V_Se⁰ in cubic SnSe (Fm3̄m) (selenium chemical potential at its upper limit) was studied in ML-r2SCAN+rVV10, where its formation energy E_f equals 2.34 eV.